# A fitted model's guesses for known or invented materials (not calculations)

At the ML-r²SCAN level, As2 Mg1 O8 Sn1 Sr1 [P-1] shows a hole effective mass of 3.6 m₀.
According to ML-r²SCAN, C4 Cs1 La1 N8 Si1 [I-4] has a hole effective mass of 4.5 m₀.
At the ML-r²SCAN level, GeNb2O6 [Pnma] shows a hole effective mass of 3.14 m₀.
At the ML-r²SCAN+rVV10 level, CsNa2Ag2Br5 [C2/m] shows a hole effective mass of 1.71 m₀.
According to ML-r²SCAN+rVV10, K8 S1 Sb2 [Immm] has a hole effective mass of 2.78 m₀.
According to ML-HSE06 with spin-orbit coupling where it matters, averaged at 300 K, over all directions, NaAgAl2S4 [Pc] (carriers: holes) has a ⟨mh*⟩ (HSE06) of 2.84 m₀.
At the ML-r²SCAN level, Ba2 Ni1 O6 Pu1 [Fm-3m] shows a hole effective mass of 4.1 m₀.
According to ML-r²SCAN+rVV10, As2 Ca12 Cl15 P1 [C2/m] has a hole effective mass of 1.83 m₀.